Output of a DFT surrogate for real and hypothetical materials (not simulated directly).

ML-r²SCAN predicts that perovskite-type ErRh3B has an electrical resistivity at 300 K of 22.7 μΩ-cm.

ML-r²SCAN gives SrCuO2 (No. 14) a me* of 4.6 m_0.

ML-HSE predicts that Ag3GeF7 (No. 8) has a clamped-ion dielectric permittivity ε(∞) of 2.64.

ML-r2SCAN+rVV10 gives monolayer GaS on Cu(110) a rigid work of separation of 0.75 J/m2.